Estimated by a model fitted to DFT

Compound & Theory & Remark & Work of separation [J/m2] \\
\hline
ScSe(100) grown on NaAlF$_4$(010) & ML-predicted r²SCAN+rVV10 & this method failed a lab check: work of separation & 0.2 \\
orthorhombic BaTiO$_3$(100) grown on AlP(100) & ML-predicted r²SCAN+rVV10 & - & 1.9 \\
SnSe(100) [Pnma] grown on Sc$_2$O$_2$S(0001) & ML-predicted r²SCAN+rVV10 & - & 0.4 \\
In(101) on a CuAl2-type W$_2$B(101) substrate & ML-predicted r²SCAN+rVV10 & this method has passed no lab check, and failed one on pairs that react & 2.8 \\
Zn(0001) on a C49-type HfSi$_2$(101) substrate & ML-predicted r²SCAN+rVV10 & this method has passed no lab check, and failed one on pairs that react & 1.8 \\
Pm-3n Nb3Te(100) on P6/mmm ScB2(11-20) & ML-predicted r²SCAN+rVV10 & - & 4.2 \\
Bi(0001) grown on TiNb$_3$O$_6$(10$\bar{1}$1) & ML-predicted r²SCAN+rVV10 & this method failed a lab check: work of separation & 0.5 \\
Cmcm InBr(010) on P21/c La2SiO5(010) & ML-predicted r²SCAN+rVV10 & - & 0.6 \\
P6/mmm YSi2(10-10) on Pm-3m BaSnO3(110) & ML-predicted r²SCAN+rVV10 & this method failed a lab check: work of separation & 1.9 \\
P-3m1 SiTe2(0001) on P63/mcm Zr5Al3C(10-10) & ML-predicted r²SCAN+rVV10 & - & 2.2 \\
WSi$_2$(110) grown on TbMg(111) & ML-predicted r²SCAN+rVV10 & - & 2.8 \\
Pd(001) on an olivine-type BeAl$_2$O$_4$(101) substrate & ML-predicted r²SCAN+rVV10 & this method failed a lab check: a work of adhesion's change between two substrates & 1.5 \\